## cubic C(100) on top of hexagonal YCuO2(11-20)
ML-r2SCAN+rVV10 with HSE06 band edges results
valence band discontinuity ΔEv (positive if higher in C): 0.49 eV

## Nowotny–Juza LiZnN(100) on top of tetragonal Ba2SnO4(001)
ML-r2SCAN+rVV10 with HSE06 band edges results
valence band discontinuity ΔEv (positive if higher in LiZnN): 2.85 eV

## orthorhombic perovskite NdScO3(100) on top of tetragonal K2PdCl4(111)
ML-r2SCAN+rVV10 with HSE06 band edges results
remark: 4f levels left out
valence band discontinuity ΔEv (positive if higher in NdScO3): 0.53 eV

## orthorhombic LaYO3(100) on top of PbFCl-type NdSF(001)
ML-r2SCAN+rVV10 with HSE06 band edges results
remark: 4f levels left out
valence band discontinuity ΔEv (positive if higher in LaYO3): -1.13 eV

## monoclinic BiO2(100) on top of tetragonal AlInP2(001) [zincblende (100)]
ML-r2SCAN+rVV10 with HSE06 band edges results
valence band discontinuity ΔEv (positive if higher in BiO2): -1.39 eV

## cubic NaCl(110) on top of cubic Mg3NF3(100)
ML-r2SCAN+rVV10 with HSE06 band edges results
valence band discontinuity ΔEv (positive if higher in NaCl): -1.68 eV

## MoSi2-type OsAl2(001) on top of cubic CoAl2O4(100)
ML-r2SCAN+rVV10 with HSE06 band edges results
valence band discontinuity ΔEv (positive if higher in OsAl2): 1.86 eV

## rhombohedral Al2O3(01-12) on top of orthorhombic AlGaN2(100) [wurtzite (11-20)]
ML-r2SCAN+rVV10 with HSE06 band edges results
valence band discontinuity ΔEv (positive if higher in Al2O3): -1.74 eV

## Fm-3m BaTe(100) on F-43m GaAs(110), fit 2
ML-r2SCAN+rVV10 with HSE06 band edges results
valence band discontinuity ΔEv (positive if higher in BaTe): -0.29 eV

## monoclinic ZnSiO3(100) on top of cubic InSb(100)
ML-r2SCAN+rVV10 with HSE06 band edges results
valence band discontinuity ΔEv (positive if higher in ZnSiO3): -3.49 eV

## tetragonal SrWO4(001) on top of cubic GaP(110)
ML-r2SCAN+rVV10 with HSE06 band edges results
valence band discontinuity ΔEv (positive if higher in SrWO4): -3.60 eV

## rhombohedral NaRhO2(10-14) on top of α-CaF2(111)
ML-r2SCAN+rVV10 with HSE06 band edges results
valence band discontinuity ΔEv (positive if higher in NaRhO2): 4.65 eV

## monoclinic ZrS3(001) on top of tetragonal CuGaSe2(110)
ML-r2SCAN+rVV10 with HSE06 band edges results
valence band discontinuity ΔEv (positive if higher in ZrS3): -1.19 eV

## I41/a CaZnF4(112) on P42/mnm SnO2(100)
ML-r2SCAN+rVV10 with HSE06 band edges results
valence band discontinuity ΔEv (positive if higher in CaZnF4): -1.65 eV

## cubic Cs2PbCl6(110) on top of tetragonal CdZnTe2(100) [zincblende (110)]
ML-r2SCAN+rVV10 with HSE06 band edges results
valence band discontinuity ΔEv (positive if higher in Cs2PbCl6): -2.43 eV

## tetragonal Ag2BaGeS4(100) on top of α-Li3N(10-10)
ML-r2SCAN+rVV10 with HSE06 band edges results
valence band discontinuity ΔEv (positive if higher in Ag2BaGeS4): -0.80 eV